Task: estimate the ML-r²SCAN result for tetragonal Ta3Nb4Pt [P4/mmm, #123].
Answer: plasmonic quality −ε1/ε2 at 633 nm 0.44

Q: What does ML-r²SCAN give for trigonal Tl2Re3B15Mo10Ir10 [P3m1, #156]?
A: The plasmonic quality −ε1/ε2 at 633 nm is 0.00.

Q: What does ML-r²SCAN give for CaLaAg4Au4 [Immm]?
A: The plasmonic quality −ε1/ε2 at 633 nm is 0.86.

Q: What does ML-r²SCAN give for rhombohedral Co2PtBi2 [R-3m, #166]?
A: The plasmonic quality −ε1/ε2 at 633 nm is 0.25.

Task: estimate the ML-r²SCAN result for tetragonal SrRuAuSi2 [I-4m2, #119].
Answer: plasmonic quality −ε1/ε2 at 633 nm 0.16

Q: What does ML-r²SCAN give for tetragonal Ni12SnSb3 [P4/mmm, #123]?
A: The plasmonic quality −ε1/ε2 at 633 nm is 0.58.

Task: estimate the ML-r²SCAN result for tetragonal Y6Sc9Fe2Ru3Pt10 [P4/mmm, #123].
Answer: plasmonic quality −ε1/ε2 at 633 nm 0.23

Task: estimate the ML-r²SCAN result for VRhGe [P4/nmm].
Answer: plasmonic quality −ε1/ε2 at 633 nm 0.02